formula & symmetry & case & theory & remark & result \\
\hline
ScHfIrCu & F-43m & - & ML-r²SCAN & - & plasma frequency ω$_p$ 4.76 eV \\
Hf3Ni4Bi4 & I-42m & V on Ni's site & ML-r²SCAN+rVV10 with HSE06 band edges & further charges may be stable & (0/-) defect level above the top of the valence band 0.39 eV \\
Ge$_{40}$S$_{19}$Te$_{16}$Se$_{25}$ glass & - & - & ML-r²SCAN+rVV10 & a learned potential made the glass & tensile modulus 23.1 GPa \\
Al$_2$Ir$_2$La & Fmm2 & - & ML-r²SCAN & - & plasma frequency ω$_p$ 3.70 eV \\